Task: estimate the ML-DFT (r2SCAN) result for a crystalline AuZr/a-ZrO₂ gate stack (remark: a learned potential made the glass; this method failed a lab check).
Answer: effective metal work function 3.67 eV